A machine-learned model estimated all of the following values to approximate the stated functional; they are not calculations or measurements. Some random noise has been added.

In ML-predicted r2SCAN, the work of separation after relaxation associated with NaTaO3(010) (orthorhombic perovskite structure) covered first with a sheet density of 6.7e14 B atoms per cm² and then with Cu(111) (remark: not checked against measurements) is about 0.61 J/m2.
ML-predicted r2SCAN | the interface between TiAl(101) and rock salt-type CaO(001) containing 1.0e15 atoms/cm² of H (remark: not checked against measurements) | relaxed adhesion energy (work per area to split the interface, minimized over which surface keeps the impurity) | 0.46 J/m²
Density functional theory with ML-predicted r2SCAN puts the work of separation (relaxed, with the impurity staying on whichever surface gives the lower energy) for the AgMg(110)/MoB2(10-14) (rhombohedral MoB2 structure) junction incorporating 4.3e14 atoms/cm² of N (remark: not checked against measurements) at about 2.5 J/m².
The short answer is that the ML-predicted r2SCAN+rVV10 relaxed work of separation (impurity left on the energetically preferred surface) for Pt(001) on monoclinic tungsten trioxide-type WO3(001) with 7.4 atoms/nm² of Si between them (remark: this method failed a lab check: a work of adhesion's change between two substrates) is 1.2 J/m2.
For a system consisting of Ag(111) on W-ended tungsten carbide-type WC(0001) with C at 11.7 atoms per nm² trapped beneath the film (remark: not checked against measurements), the ML-predicted r2SCAN work of separation (relaxed, with the impurity staying on whichever surface gives the lower energy) is 1.6 J/m².
